Values estimated by a neural network for real and hypothetical materials (not simulated directly).

amorphous 53.7HfO2·32TiO2·14.3Nb2O5
functional: ML-r2SCAN with HSE06's shift
remark: a learned potential made the glass; this method failed a lab check
predicted Tauc bandgap Eg: 4.22 eV

amorphous Ta0.56Bi0.44O1.073N0.658
functional: ML-r2SCAN with HSE06's shift
remark: a learned potential made the glass; this method failed a lab check
predicted Tauc bandgap Eg: 2.99 eV